| Crystal | Functional | Remark | Work of separation [J/m^2] |
|---|---|---|---|
| InSiTe3(0001) deposited on AgScSe2(10-10) | ML-r2SCAN+rVV10 | this method failed a lab check | 0.27 |
| P-3m1 SrMg2Bi2(0001) on I-42d CuGaSe2(101) | ML-r2SCAN+rVV10 | this method failed a lab check | 0.67 |
| Cr3Si(100) deposited on InP(110) | ML-r2SCAN+rVV10 | this method failed a lab check | 2.52 |
| NiAl(110) deposited on GeSe(001) | ML-r2SCAN+rVV10 | this method failed a lab check | 1.08 |
| TaC(100) deposited on BaAu2P4(001) | ML-r2SCAN+rVV10 | this method failed a lab check | 1.33 |
| WSe2(0001) deposited on Bi2GeO5(100) | ML-r2SCAN+rVV10 | this method failed a lab check | 0.33 |
| Pd2Ge(10-11) deposited on MgSe2(100) | ML-r2SCAN+rVV10 | this method failed a lab check | 1.19 |
| P63/mmc Re(10-11) on I4/mmm La2O2Te(102) | ML-r2SCAN+rVV10 | this method failed a lab check | 1.58 |
| Mo(110) deposited on LaZn5(0001) | ML-r2SCAN+rVV10 | this method failed a lab check | 3.96 |
| ZnP2(001) deposited on SrP(10-10) | ML-r2SCAN+rVV10 | this method failed a lab check | 1.14 |
| TaMoN(001) deposited on BaSnO3(100) | ML-r2SCAN+rVV10 | this method failed a lab check | 2.48 |
| Fm-3m Al(110) on Fm-3m PbTe(110), fit 2 | ML-r2SCAN+rVV10 | this method failed a lab check | 0.79 |
| P2/c LuTaO4(010) on Pa-3 PdSb2(111) | ML-r2SCAN+rVV10 | this method failed a lab check | 0.60 |
| TmMg(110) deposited on Y2SiO5(11-1) | ML-r2SCAN+rVV10 | this method failed a lab check | 1.56 |
| RuO2(110) deposited on PrPt2(100), lattice match 2 | ML-r2SCAN+rVV10 | this method failed a lab check | 3.36 |
| Cr(110) deposited on InSe(0001) [P-6m2] | ML-r2SCAN+rVV10 | this method failed a lab check | 1.51 |